Machine-learning estimates, not calculations

monoclinic HfO₂ (space group P2₁/c), Ni atom occupying a Hf lattice site adjacent to a Ti atom occupying a Hf lattice site (Ni_Hf–Ti_Hf) by surrogate HSE06 => E_bind (Ni_Hf¹⁻ + Ti_Hf⁰ ⇌ (Ni_Hf-Ti_Hf)¹⁻, isolated defects minus complex) 0.2 eV
m-ZrO₂, Mg atom occupying a Zr lattice site adjacent to an Y atom occupying a Zr lattice site (Mg_Zr–Y_Zr) by ML-estimated HSE06 => E_bind (E_F = E_v + E_g/2, isolated defects minus complex) -0.25 eV
4H-SiC (space group P63mc), F on C's site next to La on C's site by ML-estimated HSE06 (remark: shallow levels aren't counted) => E(3+/2+) - E_VBM 0.48 eV
α-quartz SiO₂, Lu atom occupying a Si lattice site adjacent to a Sn atom occupying a Si lattice site (Lu_Si–Sn_Si) by surrogate HSE06 => E_bind (Lu_Si¹⁻ + Sn_Si⁰ ⇌ (Lu_Si-Sn_Si)¹⁻, isolated defects minus complex) -0.14 eV
theta-Al₂O₃, Hf atom occupying an Al lattice site adjacent to a Li atom occupying an Al lattice site (Hf_Al–Li_Al) by estimated HSE06 (remark: shallow levels aren't counted) => E(1+/0) - E_VBM 0.66 eV
C (space group Fd-3m), Mg on C's site next to interstitial Cu by ML-predicted HSE06 => E_bind (E_F = E_v + E_g/2, isolated defects minus complex) 3.72 eV